ML-r²SCAN predicts that cubic LuO2 [Fm-3m] has a bulk modulus of 191 GPa.